compound & symmetry & case & functional & remark & result \\
\hline
As₂S₃ & P2₁/c, No. 14 & Ni_S defect & ML-DD-RSH-CAM & further charges may be stable & (+1/0) charge transition level above the VBM 1.06 eV \\
Ba3SrSc2Ta2O12 & Pn-3m & interstitial H & ML-HSE06 hybrid DFT & further charges may be stable & (+1/0) charge transition level above the VBM 4.11 eV \\
yttrium magnesium gold selenide YMgAuSe₃ & P2₁/m, No. 11 & - & ML-r2SCAN+rVV10 & - & hole mass 0.51 m_e \\
yttrium aluminum silicide Y₃AlSi₅ & I4₁md, No. 109 & - & ML-DFT (PBEsol) & - & formation energy -0.59 eV/atom \\
RbSiTe₄TlZn (110) & I222, No. 23 & - & ML-r2SCAN meta-GGA & - & IP 3.98 eV \\
lithium copper antimonide Li₂CuSb & F4̄3m, No. 216 & - & ML-r2SCANh & - & static dielectric constant ε0 20.6 \\
NiPd3Zn & C2/c & (310) surface & ML-r2SCAN meta-GGA & - & specific surface energy 1.54 J/m2 \\
melt-quenched amorphous Bi₇₆Cu₂₄ (at.%) & - & - & ML-r2SCAN meta-GGA & a learned potential made the glass & energy of formation from the elements 0.17 eV/atom \\
gadolinium bismuth silicide GdBi₂Si₂ & I4/mmm, No. 139 & - & ML-r2SCAN, quasi-harmonic to first order & - & mean linear thermal expansion coefficient at 300 K from r2SCAN 15.5 ppm/°C \\
Pd on Si(110), with segregated Y & - & - & ML-r2SCAN with HSE06 band edges & this method failed a lab check & n-type Schottky barrier 0.53 eV \\
rubidium gadolinium zirconium sulfide Rb₃Gd₃ZrS₈ & R3̄m, No. 166 & - & ML-r2SCAN meta-GGA & - & formation energy -2.08 eV/atom \\
β-Al1.5In0.25Ga0.25O3/β-Al1.25In0.25Ga0.5O3 on β-Al0.25Ga1.75O3(010) & - & - & an ML model of a dielectric-dependent hybrid+SOC & this method failed a lab check & conduction-band edge of the second layer above that of the first layer -0.23 eV \\
CuV2O6 & C2/c & - & ML-r2SCAN+U, with HSE06's ε∞ & - & static dielectric constant ε0 8.4 \\
CuCo in contact with a-ZrO₂ & - & - & ML-r2SCAN meta-GGA & a learned potential made the glass & unrelaxed work of separation 1.36 J/m2 \\
cubic TmMg (110) on cubic GaP (110) & - & - & ML-r2SCAN+rVV10 with HSE06 band edges & this method failed a lab check; 4f levels left out & n-type Schottky barrier 1.01 eV \\
GaSe (0001) (P6₃/mmc)/cubic InP (110) junction & - & - & ML-r2SCAN+rVV10 with HSE06 band edges & - & valence-band edge of the film above that of the substrate -0.06 eV \\
BBe₂F₂KO₃ & R3̄c, No. 167 & - & ML-r2SCAN, averaged at 300 K, over all directions & - & avg. mh* 3.21 m_e \\
Ir₃Bi in contact with a-ZrO₂ & - & - & ML-r2SCAN meta-GGA & a learned potential made the glass & unrelaxed work of separation 0.30 J/m2 \\
B₁₂Br₂H₁₂N₂Sr & P1̄, No. 2 & - & ML-r2SCAN+rVV10 & - & hole mass 7.9 m_e \\
ZrGa₂ contact on Si (111) & - & - & ML-r2SCAN meta-GGA & - & specific interfacial energy 0.78 J/m2 \\
RhTe₂ contact on GaSb (110) & - & - & ML-r2SCAN with HSE06 band edges & this method failed a lab check & n-type Schottky barrier 0.46 eV \\
Al₂KO₃RbTe & P2₁, No. 4 & temperature: 300 & ML-r2SCAN+rVV10 & - & mean κ_lat at 300 K with no phonon–isotope scattering (r2SCAN phonon BTE) 1.19 W m-1 K-1 \\
strontium manganese zinc oxide Sr₁₂Mn₃ZnO₁₆ & Cmm2, No. 35 & - & ML-r2SCAN meta-GGA & - & shear modulus 53 GPa \\
amorphous Si32Ga32Sn24Ge12 oxide & - & - & ML-r2SCAN+rVV10 & a learned potential made the glass & energy of formation from the elements -2.17 eV/atom \\
radium niobium vanadium oxide Ra₂NbVO₆ & I4/mmm, No. 139 & - & ML-HSE06 hybrid DFT & - & formation energy -2.87 eV/atom \\
β-Al0.75In0.25GaO3/β-Al1.5In0.25Ga0.25O3 on β-Al0.5In0.25Ga1.25O3(010) & - & - & an ML model of a dielectric-dependent hybrid+SOC & this method failed a lab check & valence-band edge of the first layer above that of the second layer 0.22 eV \\
neodymium nickel oxide Nd₄Ni₃O₁₀ & P2₁/c, No. 14 & (011) surface plane & ML-r2SCAN meta-GGA & - & specific surface energy 1.46 J/m2 \\
NbAl₃ contact on Ga₂AsP (001) & - & - & ML-r2SCAN with HSE06 band edges & this method failed a lab check & n-type Schottky barrier 0.86 eV \\
Bi₂O₁₂S₃ (112̄0) & R3̄c, No. 167 & from the bulk band edges & ML-r2SCAN meta-GGA & - & IP 8.20 eV \\
AlV8Ga7Fe8O48 & C2/m & - & ML-r2SCAN+U & - & electron band mass 6.6 m_e \\
GeNa₂P₁₆Si₈Sr₃ & P2₁, No. 4 & - & ML-r2SCAN meta-GGA & - & K0 55 GPa \\
junction between Sr₀.₅Ca₀.₅HfO₃ and K₀.₅Na₀.₅TaO₃, (001) orientation, at the in-plane lattice constant of SrTiO₃ & - & - & an ML model of a dielectric-dependent hybrid+SOC & this method failed a lab check & conduction-band edge of the second layer above that of the first layer -2.36 eV \\